Every entry in this file is a machine-learned estimate of what the listed functional would return, not a calculated or measured result. Some random noise has been added.

The entry for substitutional N on the Si site at the boundary between Si(110) and a film of IrSi (remark: an idealized interface) records the ML-predicted DFT (r2SCAN) interface segregation energy (lowest-energy interface site minus semiconductor bulk site) as -1.4 eV.
The short answer is that the ML-predicted hybrid DFT (HSE06) binding energy (positive if they attract) (between neutral defects) for an aluminum–hydrogen defect pair (AlGe–HGe) in diamond-cubic germanium is 0.7 eV.
The ML-predicted hybrid DFT (HSE06) functional places the pair binding energy for neutral pair from neutral constituents (isolated defects minus complex) for Al on Si's site next to Co on Si's site in diamond cubic Si (Fd-3m) at 0.48 eV.
With exchange and correlation described by ML-predicted hybrid DFT (HSE06), the binding energy E_b (neutral pair from neutral constituents, energy cost of separating the pair) for the tungsten-lithium pair (W_Ti–Liᵢ) in tetragonal SrTiO₃ is 2.5 eV.
Method: ML-predicted DFT (r2SCAN); property: interfacial work of separation (both surfaces relaxed, impurity retained by the one that binds it more strongly); structure: the Ru(0001)-on-NbC(001) interface carrying O at an areal density of 10.0 nm^-2 (remark: not checked against measurements); value: 1.0 J/m^2.
As for a film of Al(111) on MoSi2(101) with N at a dose of 2.5e14 cm^-2 at the interface (remark: this method has passed no lab check, and failed one on pairs that react), the separation energy per unit area (after relaxation, impurity kept on the side that minimizes the energy) with ML-predicted r2SCAN+rVV10 comes out at 2.3 J/m^2.
The short answer is that the ML-predicted hybrid DFT (HSE06) binding energy (neutral defects, positive means attraction) for the arsenic–strontium complex (As(Ge)–Sr(Ge)) in Ge is 1.9 eV.
Evaluating the film-substrate work of separation (including relaxation, with the impurity remaining on the surface where it is more stable) for Pt(001) in contact with β-silicon nitride-structured Si3N4(0001) across an interface containing 1/3 ML of O (remark: not checked against measurements) with ML-predicted DFT (r2SCAN) gives 1.4 J/m^2.
At the ML-predicted DFT (r2SCAN) level, the relaxed separation work (lower of the values for leaving the impurity on the film or on the substrate) for a layer of Ce(111) on a substrate of C54-structured TiSi2(111) with C impurities at 4.5e14 cm⁻² sandwiched between them (remark: not checked against measurements) is 2.04 J/m^2.
ML-predicted DFT (r2SCAN) puts the solute segregation energy (energy with the dopant at its preferred interface site less that with it in the semiconductor) for the Sc_i defect where Pd meets Si(111) (remark: an idealized interface) at -2.54 eV.
The relaxed separation energy per unit area obtained with ML-predicted r2SCAN+rVV10 for an overlayer of Re(0001) on rutile-structured TiO2(101) with C at a dose of 3.0e14 cm^-2 at the buried interface (remark: this method failed a lab check: a work of adhesion's change between two substrates) is 1.7 J/m^2.
Within ML-predicted DFT (r2SCAN), the segregation energy (minimum dopant energy over interface sites minus its energy within the semiconductor) for an interface between ScPd3 and Si(100) containing a single Ru interstitial (remark: an idealized interface) comes to -2.11 eV.
